Estimates for ideal, clean interfaces

F-43m CdS(110) on Fdd2 Ag2O3(110) by ML-estimated r2SCAN+rVV10 → work per unit area to separate the interface into two free surfaces 1.97 J m-2
TiTe₂(0001)/Ag₂GeS₃(110) by ML-estimated r2SCAN+rVV10 (remark: this method failed a lab check: work of separation) → work per unit area to separate the interface into two free surfaces 0.22 J m-2
P-6m2 WC(11-20) on Fm-3m SnTe(111) by ML-estimated r2SCAN+rVV10 (remark: this method failed a lab check: work of separation) → work per unit area to separate the interface into two free surfaces 1.65 J m-2
TaSb₂(201̄)/NiAl(110) by ML-estimated r2SCAN+rVV10 → work per unit area to separate the interface into two free surfaces 1.63 J m-2
Cu₂SnTe₃(010)/La₂O₂S(0001) by ML-estimated r2SCAN+rVV10 (remark: this method failed a lab check: work of separation) → work per unit area to separate the interface into two free surfaces 0.37 J m-2
Fm-3m NaBr(110) on I-42d AgGaSe2(101) by ML-estimated r2SCAN+rVV10 → work per unit area to separate the interface into two free surfaces 0.32 J m-2
ZrTe(101̄0)/MoC(101̄0) by ML-estimated r2SCAN+rVV10 → work per unit area to separate the interface into two free surfaces 0.65 J m-2
Ni₂In₃(0001)/MoSe₂(0001) by ML-estimated r2SCAN+rVV10 (remark: this method failed a lab check: work of separation) → work per unit area to separate the interface into two free surfaces 0.52 J m-2
YPo(100)/Ti₂AlC(0001) by ML-estimated r2SCAN+rVV10 → work per unit area to separate the interface into two free surfaces 2.04 J m-2
Cu(100)/Mg₂Ge(110) by ML-estimated r2SCAN+rVV10 (remark: this method failed a lab check: work of separation) → work per unit area to separate the interface into two free surfaces 2.27 J m-2
R-3m B6O(10-11) on Cmce Bi2TeO6(110) by ML-estimated r2SCAN+rVV10 → work per unit area to separate the interface into two free surfaces 2.95 J m-2
Rh(001)–IrO₂(101) interface by ML-estimated r2SCAN+rVV10 (remark: this method has passed no lab check, and failed one on pairs that react) → reversible work per unit area to separate the interface into two free surfaces 3.36 J m-2
Rh(110)/Co₂B(211) by ML-estimated r2SCAN+rVV10 → work per unit area to separate the interface into two free surfaces 4.78 J m-2
MgF₂(110)/KInTe₂(211) by ML-estimated r2SCAN+rVV10 → work per unit area to separate the interface into two free surfaces 0.48 J m-2
Pnma IrSi(011) on P63/mmc Re(0001) by ML-estimated r2SCAN+rVV10 → work per unit area to separate the interface into two free surfaces 4.01 J m-2
ZrNi₃(0001)/LaH₂(111) by ML-estimated r2SCAN+rVV10 → work per unit area to separate the interface into two free surfaces 2.24 J m-2
Ag(001)–C54-structured TiSi₂(111) interface by ML-estimated r2SCAN+rVV10 (remark: this method has passed no lab check, and failed one on pairs that react) → reversible work per unit area to separate the interface into two free surfaces 1.78 J m-2
Fm-3m TiC(100) on I-42d AgGaS2(110) by ML-estimated r2SCAN+rVV10 (remark: this method failed a lab check: work of separation) → work per unit area to separate the interface into two free surfaces 0.68 J m-2
Pm-3m YbIn(111) on P63/mmc Nb2AlC(0001) by ML-estimated r2SCAN+rVV10 → work per unit area to separate the interface into two free surfaces 3.03 J m-2
ScPt₃(100)/Li₂O(111) by ML-estimated r2SCAN+rVV10 (remark: this method failed a lab check: work of separation) → work per unit area to separate the interface into two free surfaces 0.99 J m-2
MoN(101̄0)/Os(0001) by ML-estimated r2SCAN+rVV10 → work per unit area to separate the interface into two free surfaces 4.22 J m-2
Fm-3m YSb(100) on Pm-3m TbHg(111) by ML-estimated r2SCAN+rVV10 → work per unit area to separate the interface into two free surfaces 1.52 J m-2
Pm-3m LaMg(110) on Pnma Ni2Ge(101) by ML-estimated r2SCAN+rVV10 → work per unit area to separate the interface into two free surfaces 2.76 J m-2
P-6m2 MoC(10-10) on Fm-3m HgF2(110) by ML-estimated r2SCAN+rVV10 (remark: this method failed a lab check: work of separation) → work per unit area to separate the interface into two free surfaces 1.54 J m-2
Cu₂S(101)/Li₂S(110) by ML-estimated r2SCAN+rVV10 → work per unit area to separate the interface into two free surfaces 0.64 J m-2
Ca₂GeO₄(100)/Ba₂HfS₄(110) by ML-estimated r2SCAN+rVV10 → work per unit area to separate the interface into two free surfaces 0.57 J m-2
Cr₅B₃(001)/SrTiO₃(100) by ML-estimated r2SCAN+rVV10 (remark: this method failed a lab check: work of separation) → work per unit area to separate the interface into two free surfaces 4.04 J m-2
Nb(110)–Zr-terminated SrZrO₃(010) interface by ML-estimated r2SCAN+rVV10 (remark: this method failed a lab check: a work of adhesion's change between two substrates) → reversible work per unit area to separate the interface into two free surfaces 1.83 J m-2
ThCl₄(101)/K₂Te(110) by ML-estimated r2SCAN+rVV10 → work per unit area to separate the interface into two free surfaces 0.39 J m-2
PtCoO₂(0001)/SmRh(110) by ML-estimated r2SCAN+rVV10 → work per unit area to separate the interface into two free surfaces 5.04 J m-2
CuAl(112̄)/YBO₃(100) by ML-estimated r2SCAN+rVV10 (remark: this method failed a lab check: work of separation) → work per unit area to separate the interface into two free surfaces 1.62 J m-2
In(101)–TiSi(110) interface by ML-estimated r2SCAN+rVV10 (remark: this method has passed no lab check, and failed one on pairs that react) → reversible work per unit area to separate the interface into two free surfaces 1.5 J m-2